orthorhombic CaS4 (calcium sulfide) (Pnma) was studied in ML-r²SCAN, where its bulk modulus equals 31.6 GPa.